Estimated by a model fitted to DFT

Formula; Functional; W_sep [J/m2]
F-43m ZnSe(110) on Fm-3m LuN(100); ML-predicted r2SCAN+rVV10; 0.53